Predictions of a model fitted to DFT for real and hypothetical materials (not simulated directly):

- 1L-MoTe2/NiSi2(111): ML-r2SCAN+rVV10 with HSE06 band edges (remark: this method failed a lab check) n-type barrier height 0.6 eV
- Mg2TeO4 in Fd-3m, (210) surface, from the bulk band edges: ML-r²SCAN E_vac − E_VBM 5.6 eV
- SrZn2Te3 (strontium zinc telluride) in Cc, Te_Zn, optimal growth conditions for forming the defect: ML-r2SCAN+rVV10 with HSE06 band edges (remark: further charges may be stable) formation energy (EF = Eg/2) 1.4 eV
- C11H8O4 in P6_3/mmc, V_H: ML-HSE06 (remark: further charges may be stable) trap level Et − Ev (0/−) 2.6 eV
- Al3ZrSb4 in P63/mmc: ML-r2SCAN, quasi-harmonic to first order r²SCAN orientation-averaged coefficient of linear thermal expansion at 300 K 11 ×10⁻⁶ K⁻¹
- C6H4CuN4O2 in P21/c: ML-r2SCAN+rVV10 mh* 10 m₀
- amorphous Mg75Si14Al11 oxide: ML-r²SCAN (remark: a learned potential made the glass) estimated band gap (tail states included) 3.7 eV
- Sr4AmYGa2O10(1-12) in P-1: ML-r²SCAN specific surface energy 1.0 J m-2
- Na2AuSb (sodium gold antimonide) in Cmcm, V_Sb: ML-DD-RSH-CAM (remark: further charges may be stable) trap level Et − Ev (+/0) 0.7 eV
- NdSF(001) in C2: ML-r2SCAN+rVV10 specific surface energy 0.8 J m-2
- HfNi9Sn2 in P4/mmm: ML-r²SCAN (remark: without LO-TO splitting) highest-frequency Γ mode without LO–TO splitting 290 1/cm
- amorphous Y0.9B0.1O1.5 on monolayer MoS2: ML-r2SCAN with hybrid band edges (remark: a learned potential made the glass; this method failed a lab check) conduction-edge offset (barrier for electrons) 3.5 eV
- Pnma Cd2GeAs4(001) on P6422 TaSi2(0001): ML-r2SCAN+rVV10 (remark: this method failed a lab check) separation work 1.6 J m-2
- Sr2TeF2 in I4/mmm, Eu_Sr, optimal growth conditions for forming the defect: ML-r2SCAN with HSE06 band edges (remark: further charges may be stable) formation energy (EF = Eg/2) 0.0 eV
- amorphous Si16As22Te30S32: ML-r2SCAN+D3 (remark: a learned potential made the glass) energy of formation -0.2 eV/atom
- Na2Ge3P3(001) in C2/m: ML-r²SCAN specific surface energy 0.3 J m-2
- Sr2GeSe3 in C2/c: ML-r²SCAN clamped-ion permittivity ε∞ computed with the r2SCAN functional 6.5
- La2TeS2 in Pnma, temperature: 300: ML-r²SCAN average LTC at 300 K excluding isotope scattering, from r2SCAN Boltzmann transport calculations 2.0 W/mK
- Mg15InSn15BP32 in P1, P_i: ML-r2SCAN+rVV10 with HSE06 band edges (remark: further charges may be stable) trap level Et − Ev (0/−) 1.3 eV
- Ag-Au-Zn compound AgAu6Zn6 in P6/mmm, (10-10) slab: ML-r²SCAN E_vac − EF 4.6 eV
- Ga2Ag3GeAsS8 in Pmn2_1: ML-r²SCAN ΔHf -0.4 eV/atom
- CrMo4O15 (chromium molybdenum oxide) in Cm: ML-r2SCAN+rVV10 ΔHf -2.0 eV/atom
- GaF3 (gallium fluoride) in P4/nmm, V_F: ML-DD-RSH-CAM (remark: further charges may be stable) trap level Et − Ev (+/0) 8.7 eV
- SrSiF6·2H2O(010) in C2/m, from the bulk band edges: ML-HSE06 E_vac − E_VBM 9.5 eV
- amorphous In70Ga17Ca13 oxide: ML-r2SCAN+rVV10 (remark: a learned potential made the glass) Young's modulus (Y) 103 GPa
- AlGaN2(0001) contacted by Ta: ML-r2SCAN with HSE06 band edges (remark: this method failed a lab check) n-type barrier height 1.2 eV
- amorphous As48Te35S11Ga6: an ML model of a learned potential mass per unit volume 4.9 g cm⁻³
- Rb2O2 (rubidium oxide) in P-62m: ML-r2SCAN0 (remark: without LO-TO splitting) highest-frequency Γ mode without LO–TO splitting 872 1/cm
- BeZnGa2As2Te2 in P2, (102) surface: ML-r²SCAN specific surface energy 0.5 J m-2
- CuZn(110) on a TiSi-ended Mn5Si3-type Ti5Si3(10−11) substrate: ML-r2SCAN+rVV10 (remark: this method failed a lab check) ideal work of separation (W_sep) 3.0 J m-2
- LaAlxIn1−xO3 (x = 0.5)/BiAlxSc1−xO3 (x = 0.5) heterojunction, coherently strained to (001)-oriented KTaO3: an ML model of a dielectric-dependent hybrid + SOC (remark: this method failed a lab check) CBM of the second layer relative to the first layer -2.1 eV
- LaScxY1−xO3 (x = 0.75)/KTaxNb1−xO3 (x = 0.25) heterojunction, coherently strained to (001)-oriented La0.5Bi0.5Al0.25In0.75O3: an ML model of a dielectric-dependent hybrid + SOC (remark: this method failed a lab check) VBM of the first layer relative to the second layer -0.2 eV